## Sr3Ca3Si2H2N6 [Pnnm]
ML-r²SCAN results
mean electron effective mass: 0.91 m_e